Learned estimates of DFT results for known or invented materials (not calculations).

According to ML-DFT (r2SCAN), the (011) surface plane of orthorhombic La6SnO12 in Imm2 has a surface energy of 0.74 J/m2.
According to ML-DFT (r2SCAN), the (210) surface plane of cubic PaK in Pm-3m has a surface energy of 0.43 J/m2.
According to ML-DFT (r2SCAN), the (11-20) surface plane of rhombohedral B17O15 in R3m has a surface energy of 1.34 J/m2.
At the ML-DFT (r2SCAN) level, the (11-21) surface plane of hexagonal LaCo3Pt2 in P6/mmm shows a surface energy of 1.51 J/m2.